Estimated by a model fitted to DFT

alpha-quartz SiO2, Al–Re defect pair (Al_Si–Re_Si) by ML-HSE06 hybrid DFT (remark: shallow levels aren't counted) => ε(+2/+1) − E_v 1.28 eV
monoclinic HfO2, Si–C defect pair (Si_Hf–C_i) by ML-predicted HSE06 hybrid DFT (remark: shallow levels aren't counted) => ε(-3/-4) − E_v 5.53 eV